amorphous 58.5ZnO–22Sc2O3–19.5WO3 (mol%); ML-r2SCAN with HSE06's shift (remark: a learned potential made the glass; this method failed a lab check); estimated optical band gap (Tauc) 4.10 eV
GaSb/Al0.8125Ga0.1875As0.9375P0.0625 on GaAs(001); ML-HSE06 with spin–orbit coupling (remark: this method failed a lab check); valence band lineup (first layer measured from the second layer) 1.67 eV
niobium chromium nitride NbCr5N9 [R3m, no. 160], (10-14) surface plane; ML-r2SCAN meta-GGA; E_surf 2.03 J m⁻²
lead molybdenum nitride Pb3MoN4 [I-43m, no. 217], (310) surface plane; ML-r2SCAN meta-GGA; E_surf 0.29 J m⁻²
P42/mnm TaO2(100) on a Pnma MoO3(100) substrate; ML-r2SCAN+rVV10 with HSE06 band edges (remark: this method failed a lab check); electron barrier height 0.25 eV
titanium ruthenium rhodium antimonide TiRuRhSb [I-4m2, no. 119], (112) surface plane; an ML model of the study of adsorption in HSE06+D4 (starting from r2SCAN+rVV10's structures); carbon adsorption energy E_ads at the HSE06-D4 level 2.51 eV
Y5Si5Ag4Sn [C2/m]; ML-r2SCAN meta-GGA; incompressibility 91 GPa
Ti-V-Nb compound TiVNb2 [Amm2, no. 38]; ML-r2SCAN meta-GGA; electrical resistivity at 300 K 91 μΩ cm